Estimates, from a fitted model

Columns: ML-estimated Debye temperature θ_D [K]; ML-estimated Young's modulus [GPa]; ML-estimated hardness [GPa]; ML-estimated energy of formation [eV/atom]; ML-estimated incompressibility [GPa]
Ta2GaRe 316 275 7.3 -0.31 240
BaCo2Al8.99Ge0.01 465 147 5.4 -0.37 82
Sr3MgSiO6 475 149 8.0 -3.29 106
B2Ir2Cl 249 127 8.6 -0.42 133
LaNi2P0.83Ge1.17 356 149 5.4 -0.84 120
LiSc2Te 303 84 2.47 -0.85 58
K2Zn2P3 294 56 2.85 -0.52 37.9
Mn2SnSe4 221 59 1.94 -0.67 43.9
Be3Eu2Ge6O18 459 144 9.3 -2.50 121
Hf0.29Ta0.71 196 121 3.09 -0.04 152
K3CsPbO4 204 35.5 1.60 -1.48 32.8
Ni2.7Co0.3Ge 412 207 4.36 -0.28 189
Ba2Ti2As2OF2 269 96 4.84 -2.55 71
BeGaSbS 357 105 5.5 -0.51 72
Mg5Al2Pt6 309 172 7.0 -0.89 142
ZrTiIn 309 134 4.19 -0.34 101
Ba0.4Sr0.6Pb3 130 46.5 0.93 -0.44 35.5
La0.99V0.01FeAsO0.85 308 110 4.40 -1.91 87
Tl0.94Se0.06 84.4 18.8 0.288 -0.03 29.6
BaLa6Sb15 209 73 2.84 -0.90 50.0
SbAlO3 382 92 7.9 -2.45 42.4
Y3Si2 368 132 5.8 -0.85 77
P4/nmm Nd0.98Sb0.7695Bi0.0405Ag1.21 218 88 2.77 -0.75 70
YCo2B2Au 447 247 12.1 -0.49 189
Zr2Ni0.76Fe0.24 (I4/mcm, no. 140) 225 72 5.8 -0.33 105
LaV4Sb12 268 114 3.85 -0.31 81
V0.86Ta0.14 331 110 2.79 -0.05 161
BrCuS 197 34.1 1.37 -0.34 29.8
Mg2Rh 347 100 3.35 -0.40 73
SrCu13 323 119 4.31 -0.03 113
Ho2Be2Si0.95Se0.05O7 568 224 11.9 -3.50 179